Estimates for ideal, clean interfaces

Mo3B2(110) [P4/mbm] on top of Cu(110) [Fm-3m] / ML-r2SCAN+rVV10 / interface separation energy: 3.97 J/m^2
Co(10-11) [P63/mmc] on top of WB2(0001) [P63/mmc] / ML-r2SCAN+rVV10 / interface separation energy: 5.33 J/m^2
YSF(0001) [P63/mmc] on top of Ag2BaSnSe4(010) [I222] / ML-r2SCAN+rVV10 / interface separation energy: 0.52 J/m^2
Pm-3m SmRh(111) on Pnma Ni2Si(101) / ML-r2SCAN+rVV10 / interface separation energy: 3.51 J/m^2